1. KThAsSe (Cm), for T = 300 K: ML-DFT-r2SCAN lattice thermal conductivity 3.09 W/(m K)
2. Cd$_4$O$_3$S (Pmn2$_1$), for T = 300 K: ML-r²SCAN+rVV10 lattice thermal conductivity 4.6 W/(m K)
3. Fe$_2$ReIr$_4$RuO$_{30}$F$_{12}$ (P6$_3$mc), for T = 300 K: ML-r²SCAN+U lattice thermal conductivity 2.00 W/(m K)
4. NaGaTe2 (P-4m2, tetragonal), temp. 300 K: ML-r²SCAN+rVV10 lattice thermal conductivity 1.85 W/(m K)
5. MnSiF$_6$·6H$_2$O (P$\bar{3}$), for T = 300 K: ML-r²SCAN+U lattice thermal conductivity 1.74 W/(m K)
6. RbPrCdSe$_3$ (P1), for T = 300 K: ML-r²SCAN+rVV10 lattice thermal conductivity 0.91 W/(m K)
7. SrMnFe$_2$O$_6$ (P4$_2$mc), for T = 300 K: ML-r²SCAN+U lattice thermal conductivity 4.6 W/(m K)
8. nickel selenate (Cmcm), for T = 300 K: ML-DFT-r2SCAN lattice thermal conductivity 10.7 W/(m K)
9. Mg$_2$ZnF$_6$ (P2$_1$/c), for T = 300 K: ML-r²SCAN+U lattice thermal conductivity 5.4 W/(m K)
10. Na$_4$PdP$_2$S$_8$ (P$\bar{1}$), for T = 300 K: ML-DFT-r2SCAN lattice thermal conductivity 0.83 W/(m K)
11. Zn5Te3Se2 (P-4m2), at 300 K: ML-r²SCAN+rVV10 lattice thermal conductivity 9.7 W/(m K)
12. LuFeGe$_2$O$_7$ (Pm), for T = 300 K: ML-DFT-r2SCAN lattice thermal conductivity 5.4 W/(m K)
13. AuSrO$_2$F (P4mm), for T = 300 K: ML-r²SCAN+rVV10 lattice thermal conductivity 6.3 W/(m K)
14. Sc$_6$SeO$_{12}$ (R$\bar{3}$), for T = 300 K: ML-DFT-r2SCAN lattice thermal conductivity 6.8 W/(m K)
15. CeCuS2 (P21/c), at 300 K: ML-DFT-r2SCAN lattice thermal conductivity 1.15 W/(m K)
16. Ba$_2$Zr$_2$TiO$_8$ (Cm), for T = 300 K: ML-DFT-r2SCAN lattice thermal conductivity 2.62 W/(m K)
17. EuHgBi5O10 (P21/c), at 300 K: ML-DFT-r2SCAN lattice thermal conductivity 1.22 W/(m K)
18. Sn$_3$As$_4$ (P$\bar{4}$3m), for T = 300 K: ML-r²SCAN+rVV10 lattice thermal conductivity 9.3 W/(m K)
19. Cr$_6$SeO$_{12}$ (R$\bar{3}$), for T = 300 K: ML-DFT-r2SCAN lattice thermal conductivity 12.3 W/(m K)
20. PtSi$_3$As$_2$ (C222), for T = 300 K: ML-DFT-r2SCAN lattice thermal conductivity 23.3 W/(m K)
21. Rb$_2$MnSiS$_4$ (Pmn2$_1$), for T = 300 K: ML-DFT-r2SCAN lattice thermal conductivity 0.80 W/(m K)
22. CaMg$_3$Zn$_3$CdS$_8$ (Pmc2$_1$), for T = 300 K: ML-DFT-r2SCAN lattice thermal conductivity 5.1 W/(m K)
23. calcium magnesium oxide (P2$_1$/m), for T = 300 K: ML-DFT-r2SCAN lattice thermal conductivity 9.3 W/(m K)
24. LaCo$_2$AlO$_5$ (P1), for T = 300 K: ML-r²SCAN+U lattice thermal conductivity 2.63 W/(m K)
25. BiLuO$_3$ (R3c), for T = 300 K: ML-DFT-r2SCAN lattice thermal conductivity 3.43 W/(m K)
26. LaSmSnO$_4$ (P$\bar{1}$), for T = 300 K: ML-DFT-r2SCAN lattice thermal conductivity 2.77 W/(m K)
27. Ba$_3$Ca$_2$C$_2$N$_6$ (C2/c), for T = 300 K: ML-DFT-r2SCAN lattice thermal conductivity 1.26 W/(m K)
28. KYSiSe$_4$ (Pnma), for T = 300 K: ML-DFT-r2SCAN lattice thermal conductivity 0.84 W/(m K)
29. W(SO4)2 (Pnma), at 300 K: ML-DFT-r2SCAN lattice thermal conductivity 1.52 W/(m K)
30. Sr15Pd5O24 (C2), at 300 K: ML-DFT-r2SCAN lattice thermal conductivity 1.98 W/(m K)
31. NaSbN$_2$ (I$\bar{4}$2d), for T = 300 K: ML-DFT-r2SCAN lattice thermal conductivity 15.0 W/(m K)
32. Al$_4$Ga$_4$Te$_6$Se$_2$S (P31m), for T = 300 K: ML-DFT-r2SCAN lattice thermal conductivity 9.2 W/(m K)